At the ML-r²SCAN+rVV10 with HSE06 band edges level, the MoSi₂ (110)–1L GeS interface (remark: this method failed a lab check) shows a Schottky barrier to the conduction band of 0.89 eV. At the ML-r²SCAN with HSE06's shift level, amorphous Y53Hf36Ti11 oxide (remark: a learned potential made the glass; this method failed a lab check) shows a predicted Tauc optical gap of 4.53 eV. At the ML-r²SCAN level, ScTa₃V₂Pt₃O₁₈ [P1̄, #2] shows a r2SCAN electronic dielectric constant of 7.33. According to ML-r²SCAN+rVV10 with HSE06 band edges, SmRh (100) [Pm3̄m] on MgS (110) [F4̄3m] (remark: this method failed a lab check; 4f levels left out) has a Schottky barrier to the conduction band of 1.55 eV.